ML-r²SCAN+rVV10 gives a (11$\bar{2}$0) slab of AlPt$_2$Sn in P6$_3$/mmc, no. 194 a WF of 4.80 eV.